Neural-network predictions for real and hypothetical materials:

Calculations on Zr4C3 (C2/m) with ML-r2SCAN, from the Fermi surface yield a mean plasma frequency of 3.25 eV. With ML-r²SCAN, we obtain for ordered Ta0.5Nb0.5Mo3 (P4/mmm) a plasma energy in r2SCAN of 7.15 eV. Calculations on BaSr2Ga4P2Au (Immm) with ML-r²SCAN yield a plasma frequency of 3.03 eV. With ML-r²SCAN, we obtain for In2Au4Rb (I4/mcm) a plasma frequency of 4.67 eV. With ML-r²SCAN, we obtain for La8NiGe4Ir (Pm) a plasma frequency of 1.46 eV. With ML-r²SCAN, we obtain for Al2IrTi8 (Immm) a plasma frequency of 1.86 eV. With ML-r²SCAN, we obtain for Ga3FeNb2 (P63/mmc) a plasma frequency of 2.09 eV. Calculations on Nb3SiTe6 (Pnma) with ML-r2SCAN+rVV10 yield a plasma frequency of 1.51 eV.